Estimates, from a fitted model

Columns: ML-estimated band gap [eV]; ML-estimated thermal conductivity κ [W m⁻¹ K⁻¹]
Ba0.13Pb0.87S (Fm-3m) = 0.93, 0.8
Lu2CaTe4 (Pnma, No. 62) = 1.48, 1.3
K2Sn0.5Si0.5Te3 = 1.28, 0.58
Mo0.82W0.18S0.1Se1.9 = 1.57, 19
RbNaP2O6 = 7.09, 1.4
FeP2HO7 = 2.71, 4.2
Sr4SbAsO (I4mm, No. 107) = 1.41, 1.1
K3Cr1.2Ir0.8P3S12 = 1.67, 1.1
Cu8SnS6 = 1.24, 1.0
AlInI3 = 2.67, 0.57
AsGeIr = 0.80, 13
Nd3SiAgS7 = 2.57, 0.9
RbCe2AgSe4 (Cmcm) = 1.61, 1.0
Gd2Te2O = 1.40, 1.5
RhPS2.99Se0.01 = 1.70, 6.7
Cd4K3Rb2Br13 = 3.96, 0.45